Surrogate-model predictions

Crystal  Space group  System  Method  Remark  Result
β-SiC  -  S on C's site next to S on C's site  ML-estimated HSE06  shallow levels aren't counted  transition level above valence band (+4/+3) 1.68 eV
cubic In2O3  -  Nb occupying one In site adjacent to one N atom in place of a host O atom  ML-estimated HSE06  -  pair binding energy for a Fermi level at mid-gap 0.32 eV
bulk 2H-WS2  -  niobium at a tungsten site paired with strontium replacing a tungsten atom  ML-estimated HSE06  -  complex binding energy, Nb_W(-1) + Sr_W(0) → Nb_W–Sr_W(-1) 0.28 eV
wurtzite AlN  -  substitutional S on the N site and a single Sn atom replacing Al side by side  estimated HSE06  -  binding energy for S_N(+1) + Sn_Al(-1) → S_N–Sn_Al(0) 1.12 eV
m-HfO2  -  one Hf atom in an interstitial position and La on the Hf sublattice side by side  ML-estimated HSE06  -  binding energy (positive if they attract) (La_Hf(-1) + Hf_i(+1) → La_Hf–Hf_i(0)) 0.71 eV
zinc-blende ZnSe  -  Sn atom occupying a Zn site next to a Sr_Zn substitution  estimated HSE06  -  binding energy associated with Sn_Zn(0) + Sr_Zn(0) → Sn_Zn–Sr_Zn(0) 0.1 eV
monoclinic ZrO2  P21/c  Be on Zr's site next to Zn on Zr's site  surrogate HSE06  shallow levels aren't counted  (-2/-4) level measured from the valence band maximum 2.07 eV
hafnon (HfSiO4)  -  Ti in place of one Hf atom beside a Nb_Si substitution  ML-HSE06  shallow levels aren't counted  CBM-referenced depth of ε(-1/-2) 1.35 eV
low quartz (SiO2)  -  first-neighbour pair formed by Sc occupying one Si site and As on the O sublattice  surrogate HSE06  shallow levels aren't counted  -1/-2 level, VBM-referenced 5.49 eV
ZrSiO₄  I4₁/amd  defect pair of Mg incorporated on the Si sublattice and a vanadium interstitial defect  surrogate hybrid DFT (HSE06)  shallow levels aren't counted  transition level above valence band (-1/-2) 5.87 eV
wurtzite BeO  -  complex of Ge replacing a Be atom and a Li_Be substitution  estimated HSE06  shallow levels aren't counted  CBM-referenced depth of ε(-1/-3) 0.9 eV
α-Al2O3  -  Be on Al's site next to Si on Al's site  estimated HSE06  -  binding energy with the Fermi level at the valence band's top -0.44 eV
β-Ga2O3  -  nearest-neighbour pair of interstitial F and La at a site normally held by Ga  ML-HSE06  shallow levels aren't counted  distance of the +1/0 level below the conduction band 3.45 eV
rhombohedral LaAlO3  R-3c  substitutional In on the Al sublattice paired with a Zn_Al substitution  ML-predicted HSE06  -  binding energy for In_Al(0) + Zn_Al(-1) → In_Al–Zn_Al(-1) 0.03 eV
BAs  F-43m  vacancy-mediated Sb diffusion, zinc-blende, on B's site, paired with a vacancy of B, charge +1  estimated r2SCAN  -  kinetic barrier to long-range diffusion 4.33 eV
silicon  -  S on Si's site next to interstitial Cu  estimated HSE06  -  binding energy (attraction positive) for S_Si(0) + Cu_i(+1) → S_Si–Cu_i(+1) 0.94 eV
rutile SnO2  P42/mnm  carbon on the oxygen site next to zirconium at a tin site  ML-predicted HSE06  -  defect-pair binding energy for C_O(-1) + Zr_Sn(0) → C_O–Zr_Sn(-1) -0.41 eV
diamond  -  Se on the C sublattice next to Cu at an interstitial site  estimated HSE06  shallow levels aren't counted  +3/+1 level, VBM-referenced 0.76 eV
zinc-blende GaAs  F-43m  Fe on Ga's site next to Ti on Ga's site  estimated HSE06  -  binding energy with the Fermi level at the conduction band's bottom 0.12 eV
α-SnO  P4/nmm  Hf on the Sn site paired with N in place of one O atom  ML-HSE06  shallow levels aren't counted  transition level above valence band (0/-1) 0.23 eV
wurtzite GaN  P63mc  complex of Cl in place of one N atom and Si replacing a Ga atom  ML-HSE06  shallow levels aren't counted  +3/+1 ionization level above the VBM 2.3 eV
MgO  Fm-3m  In on Mg's site next to N on O's site  ML-HSE06  -  binding energy for all-neutral constituents 4.65 eV
GeO2  P42/mnm  La_int^+3, rutile  estimated HSE06  -  long-range migration barrier 2.05 eV
zinc-blende CdTe  F-43m  silver on the cadmium site paired with substitutional silicon on the cadmium sublattice  ML-predicted HSE06  -  pair binding energy for a Fermi level at the conduction band's bottom 0.29 eV
InGaZnO4  P2/m  calcium atom occupying a gallium site paired with a La_In substitution, an ordered alloy  ML-predicted HSE06  shallow levels aren't counted  (0/-1) level measured from the valence band maximum 0.61 eV
fluorite CaF2  -  nearest-neighbour pair of an interstitial Co atom and the Mn-on-Ca substitution  surrogate HSE06  -  fixed-charge binding energy (q = -1) 1.14 eV
cubic Y2O3  -  C on O's site next to S on O's site  estimated HSE06  -  pair binding energy at total charge +4 1.28 eV
SrTiO3  I4/mcm  Re migration by the interstitial mechanism, tetragonal, charge +3  ML-HSE06  -  migration barrier 2.09 eV
diamond-cubic Ge  -  substitutional chlorine on the germanium sublattice paired with silicon at a germanium site  ML-estimated HSE06  -  binding energy (positive if they attract) (Cl_Ge(+2) + Si_Ge(0) → Cl_Ge–Si_Ge(+2)) 0.13 eV
WSe2  -  interstitial Mo atom [+3], bulk 2H  ML-HSE06  -  rate-limiting migration barrier 1.63 eV
zinc-blende GaP  F-43m  S occupying one P site with a single Ta atom replacing Ga as its nearest neighbour  estimated HSE06  -  binding energy associated with S_P(+1) + Ta_Ga(0) → S_P–Ta_Ga(+1) 0.41 eV
TiO2  I41/amd  P(i) with charge -1, anatase  ML-estimated r2SCAN  -  migration barrier 1.38 eV